Crystal & Method & Remark & Static dielectric constant ε0 \\
\hline
melt-quenched amorphous zirconium hafnium barium oxide (Hf/(Zr+Hf+Ba) = 0.31, Ba/(Zr+Hf+Ba) = 0.27) & ML-r²SCAN & a learned potential made the glass & 18.1 \\